These calculated values have been blurred a little, so none is exact

Compound  Space group  Case  Theory  Remark  Ε(+2/+1) measured down from the conduction band edge [eV]
C  Fd-3m  substitutional tin on the carbon sublattice paired with tin on the carbon site  approximate HSE06  Sn_C–Sn_C(+2) may not be converged; Sn_C–Sn_C(+1) may not be converged  4.3